Neural-network predictions for known or invented materials (not simulated directly):

Crystal & Symmetry & Method & Modulus of rigidity [GPa] \\
\hline
YCu6Se6 & Cmm2 & ML-DFT (r2SCAN) & 20.8 \\
Ca3AgIn2 & Cmmm & ML-DFT (r2SCAN) & 20.6 \\
AsO$_{2}$(OH) & Fdd2 & ML-DFT (r2SCAN) & 25.9 \\
Be$_{23}$ZnSb$_{4}$As$_{4}$N$_{8}$ & Pmm2 & ML-DFT (r2SCAN) & 86 \\